Pd<sub>2</sub>CrSi (Fm-3m, No. 225) by ML-r²SCAN -> lightness (L*) 72.8
Sc<sub>4</sub>Ni<sub>2</sub>Ca (R-3m, No. 166) by ML-r²SCAN -> lightness (L*) 72.4
Ag5ZnSi6 (C2/m) by ML-r²SCAN -> lightness (L*) 81.8
Sr<sub>2</sub>LuMg<sub>3</sub>Ga<sub>4</sub>Ru<sub>2</sub> (P4/mmm, No. 123) by ML-r²SCAN -> lightness (L*) 75.1
Ba<sub>2</sub>IrB<sub>10</sub> (Pbam, No. 55) by ML-r²SCAN -> lightness (L*) 66.7
Mg3Ga15As3Rh2 (P-62m) by ML-r²SCAN -> lightness (L*) 84.7
tetragonal LaScCu₂P₄ (#99) by ML-r²SCAN -> lightness (L*) 72.8
Nd<sub>2</sub>Hf<sub>3</sub>Ta<sub>15</sub>Zn<sub>22</sub>Cr<sub>12</sub> (Pc, No. 7) by ML-r²SCAN -> lightness (L*) 80.0
Co<sub>6</sub>As<sub>2</sub>AuC<sub>2</sub> (Pmmn, No. 59) by ML-r²SCAN -> lightness (L*) 77.4
Ba2NiOsS6 (Fm-3m) by ML-r2SCAN+U -> lightness (L*) 64.2
Co<sub>5</sub>Sn<sub>16</sub> (Pmma, No. 51) by ML-r²SCAN -> lightness (L*) 83.0
Hf5Ga2Se2 (Cmce) by ML-r²SCAN -> lightness (L*) 74.2
Ac<sub>4</sub>Pt<sub>3</sub>Te (P4/nmm, No. 129) by ML-r²SCAN -> lightness (L*) 65.3
ScHfZr<sub>2</sub>O (P4/mmm, No. 123) by ML-r²SCAN -> lightness (L*) 79.7
PtCuAg (I4/mmm) by ML-r²SCAN -> lightness (L*) 82.8
CaZrRu<sub>2</sub> (P4/mmm, No. 123) by ML-r²SCAN -> lightness (L*) 73.5